# Estimates from a network trained on simulations for materials that may not exist

crystal	symmetry	functional	result
orthorhombic Pb2(C2O4)I2	P212121	ML-r²SCAN	hole effective mass 1.55 m0
triclinic PuTa2AgTeO11	P-1	ML-r²SCAN	hole effective mass 9.0 m0
C12H12HoNaO12	C2221	ML-r2SCAN+rVV10	hole effective mass 3.3 m0
triclinic C9H11IN4	P-1	ML-r2SCAN+rVV10	hole effective mass 7.1 m0
orthorhombic ZrSn3O8	Pmmm	ML-r²SCAN	hole effective mass 1.71 m0
Hf2MoO7	Imm2	ML-r2SCAN+rVV10	hole effective mass 2.71 m0
In3AsP2	Cc	ML-HSE06 with spin-orbit coupling where it matters, averaged at 300 K, over all directions	avg. mh* at the HSE06 level 0.48 m0
rhombohedral FrGdTe2	R-3m	ML-r2SCAN+rVV10	hole effective mass 0.63 m0
SrW2O4(VO4)2	P21/c	ML-r²SCAN	hole effective mass 5.9 m0
triclinic KAg2Be2F7	P-1	ML-r²SCAN	hole effective mass 18.2 m0
Sm15YO24	C2	ML-r²SCAN	hole effective mass 5.7 m0
rhombohedral NaTlAl2Cl8	R-3	ML-r2SCAN+rVV10	hole effective mass 7.5 m0
monoclinic PdF4	P21/c	ML-r2SCAN+U+rVV10	hole effective mass 6.7 m0
rhombohedral ZnAl2Te4	R32	ML-r2SCAN+rVV10	hole effective mass 0.85 m0
orthorhombic RbYZnBi2I6	Cmc21	ML-r2SCAN+rVV10	hole effective mass 0.83 m0
Co4SnSe8	F-43m	ML-r²SCAN	hole effective mass 2.92 m0